Estimates only: a machine-learned model predicted what each named method would give, and no value below is a calculation or measurement. Some random noise has been added.

What does ML-predicted HSE06 give for the defect-pair binding energy of ZrO2 containing the Ni_i defect and one Sb atom in place of a host O atom as nearest neighbours (remark: all defects neutral)? 2.51 eV.
For the As-on-O substitution immediately neighbouring Bi on the O sublattice in Y2O3 (remark: all defects neutral), we find the ML-predicted HSE06 pair binding energy to be about 0.7 eV.
With ML-predicted r2SCAN, the dopant segregation energy (positive if the dopant prefers the semiconductor interior to every interface site) for a single Cr interstitial at the plane of contact between HfGe2 (C49) and Si(001) (remark: an idealized interface) is about -1.6 eV.
Within ML-predicted r2SCAN, the work of separation (relaxed, with the impurity staying on whichever surface gives the lower energy) for an interface holding 0.42 ML of P between Ta(110) and rhombohedral trifluoride-type AlF3(01-12) (remark: not checked against measurements) comes to 0.6 J/m².
With ML-predicted r2SCAN, the interface segregation energy for Sb substituting for Ge at the interface of LaSi on Ge(110) (remark: an idealized interface) is -1.45 eV.
Result for the 1NN complex of the As-on-Ge substitution with the Li_i defect in germanium, ML-predicted HSE06 level, neutral binding energy (referenced to the two isolated neutral defects, positive if pairing is favoured): 0.1 eV.
With exchange and correlation described by ML-predicted r2SCAN, the relaxed separation work (lower of the values for leaving the impurity on the film or on the substrate) for Bi(0001) on V-ended 211 MAX-type V2AlC(0001) with N at 0.86 monolayer coverage between them (remark: not checked against measurements) is 0.7 J/m².
Checked the ML-predicted r2SCAN interfacial dopant segregation energy for the C-on-Si substitution at the interface that SiGe(110) forms with Pt2Si (remark: an idealized interface) and got 0.4 eV.
For the work of separation (relaxed, with the impurity staying on whichever surface gives the lower energy) of Co(0001) deposited over 7.6e14 Cl atoms per square centimetre on Ga2O3(100) (β-gallia structure) (remark: this method failed a lab check: a work of adhesion's change between two substrates), ML-predicted r2SCAN+rVV10 yields about 0.34 J/m².
Here the relaxed separation work for a layer of Au(001) on a substrate of HfO2(111) (baddeleyite structure) with 3.1 S atoms per square nanometre sandwiched between them (remark: this method failed a lab check: a work of adhesion's change between two substrates) is given by ML-predicted r2SCAN+rVV10 as about 0.71 J/m².
Applied to the 1NN complex of Hf at a site normally held by Ge with a single N interstitial in rutile GeO2, ML-predicted HSE06 gives the binding energy (cost of moving the two defects far apart, all species neutral) as 0.64 eV.
The defect-pair binding energy for one Nb atom in place of a host Ge atom and a single Ag interstitial on neighbouring sites in SiGe, ordered as zinc blende (the real alloy is random) (remark: all defects neutral), according to ML-predicted HSE06, is 2.0 eV.
In the case of Zr at an interstitial site in the first coordination shell of substitutional Ba on the Ga site in GaP, the neutral binding energy (referenced to the two isolated neutral defects, positive if pairing is favoured) from ML-predicted HSE06 is about 3.6 eV.
Based on ML-predicted r2SCAN+rVV10, the relaxed interfacial work of separation for an overlayer of Ni(111) on X2 oxyorthosilicate-type Y2SiO5(-111) with Mn at an areal density of 5.3 nm^-2 at the buried interface (remark: this method failed a lab check: a work of adhesion's change between two substrates) is estimated at 2.02 J/m².
The ML-predicted HSE06 result for the complex binding energy (sum of the two neutral formation energies minus that of the neutral pair) of one Pd atom in place of a host Si atom and Zn on the Si sublattice side by side in SiGe, ordered as zinc blende (the real alloy is random) is about 0.63 eV.
Here the segregation energy (minimum dopant energy over interface sites minus its energy within the semiconductor) for C on a host lattice site at the Si(001) face beneath a layer of TaPt2 (remark: an idealized interface) is given by ML-predicted r2SCAN as about -0.9 eV.
